These calculated values have been blurred a little, so none is exact

compound, space group, case, theory, remark, result
wurtzite AlN, -, nearest-neighbor pair of a Si atom occupying an Al site and S on the N site, approximate HSE06, -, transition level above valence band (+1/0) 3.93 eV
monoclinic HfO2, -, In_Hf-Zr_Hf complex, approximate HSE06, -, E_B (neutral) -0.02 eV
zinc-blende GaP, -, N on P's site, approximate HSE06, at or just beyond a band edge in HSE06, distance of the 0/-1 level below the conduction band -0.31 eV
zinc-blende ZnSe, -, Li_Zn-N_Se pair, approximate HSE06, the host may rearrange around Li_Zn–N_Se(+1), fixed-charge binding energy for Li_Zn(-1) + N_Se(-1) + 3 h⁺ → Li_Zn–N_Se(+1) 1.02 eV
monoclinic ZrO2, -, "Cl in place of one O atom next to an extra, interstitial O atom", approximate HSE06, -, charge-conserving binding energy for Cl_O(+1) + O_i(0) → Cl_O–O_i(+1) 0.02 eV
HfZrO4, Pc, "O monovacancy with a single Sr atom replacing Hf as its nearest neighbour, an ordered alloy", approximate HSE06, -, thermodynamic -1/-2 level above the valence band 4.57 eV
wurtzite GaN, P63mc, complex of Si substituting for Ga and a N_i interstitial, approximate HSE06, -, ε(+1/0) above the valence band maximum 2.09 eV
zinc-blende GaAs, -, Te on the As sublattice next to Si on the Ga sublattice, approximate HSE06, -, binding energy (attraction positive) for Si_Ga(+1) + Te_As(+1) + 2 e⁻ → Si_Ga–Te_As(0) -0.11 eV
α-Al2O3, -, C_O-Ge_Al complex, approximate HSE06, C_O–Ge_Al(+5) may not be converged; C_O(+4) may not be converged, binding energy (positive if they attract) (C_O(+4) + Ge_Al(+1) → C_O–Ge_Al(+5)) -1.4 eV
wurtzite ZnO, P63mc, first-neighbour pair formed by N on the O sublattice and N occupying one O site, approximate HSE06, the host may rearrange around N_O–N_O(+3), +3/+2 transition level relative to the CBM (downward) 1.71 eV
BN, -, "Pd interstitial with charge +2, zinc-blende, unpaired electrons: 2", approximate r2SCAN, "If the spin changes on the way, to 0 unpaired electrons, the barrier in r2SCAN could be as low as 2.29 eV; In HSE06 the form with 0 unpaired electrons is 0.10 eV lower, and its own barrier is 2.36 eV", activation energy for migration (in all three dimensions) 2.28 eV
In2O3, Ia-3, "Ru interstitial with charge +4, bixbyite, unpaired electrons: 2", approximate r2SCAN, "The lowest form's or the saddle's largest moves, in the smaller cell and then in HSE06, add up to over 0.8 Å, so HSE06's value is less sure", diffusion barrier (in all three dimensions) 2.29 eV
4H-SiC, -, complex of an interstitial O atom and a single N interstitial at nearest-neighbour separation, approximate HSE06, N_i–O_i can rearrange into a lower defect; at or just beyond a band edge in HSE06, transition level below conduction band (-1/-3) 0.04 eV
"In0.5Ga0.5As, with In and Ga in alternate (001) planes (the real alloy is mostly random)", -, empty As lattice site directly beside Zn occupying one Ga site, approximate HSE06, -, ε(+2/0) referenced to the valence band edge 0.53 eV
"hafnon, HfSiO4", -, O vacancy, approximate HSE06, -, thermodynamic +2/0 level above the valence band 3.16 eV
Si, Fd-3m, "mobile interstitial Mg with charge +2, diamond-cubic", approximate HSE06, -, migration barrier (in all three dimensions) 0.99 eV
hexagonal La2O3, -, N on the O sublattice next to one N atom in place of a host O atom, approximate HSE06, a level of N_O–N_O may be missing, +2/-2 transition level relative to the CBM (downward) 2.09 eV
zinc-blende CdTe, -, F_Te-V_Cd complex, approximate HSE06, -, energy of the +1/-1 transition above the valence band top 0.16 eV
cubic Y2O3, -, one Al atom in place of a host Y atom directly beside substitutional F on the O site, approximate HSE06, -, ε(0/-1) − E_V 4.87 eV
β-Ga2O3, C2/m, F occupying one O site immediately neighbouring a single Cl atom replacing O, approximate HSE06, the host may rearrange around Cl_O–F_O(0); at or just beyond a band edge in HSE06, energy of the +2/0 transition above the valence band top 4.49 eV
low quartz (SiO2), -, missing Si atom beside a F_O substitution, approximate HSE06, F_O–v_Si(-3) may not be converged; the host may rearrange around v_Si(-2), binding energy (positive if they attract) (F_O(-1) + v_Si(-2) → F_O–v_Si(-3)) 6.1 eV
β-Si3N4, -, Ti on Si's site next to a vacancy of N, approximate HSE06, -, pair binding energy (Ti_Si(-1) + v_N(-1) → Ti_Si–v_N(-2)) 1.4 eV
diamond, -, K interstitial in the +1 charge state, approximate HSE06, -, diffusion barrier (in all three dimensions) 2.56 eV
quartz-type GeO2, -, "interstitially diffusing N, q = +3", approximate r2SCAN, -, long-range migration barrier (along [0 0 1]) 1.4 eV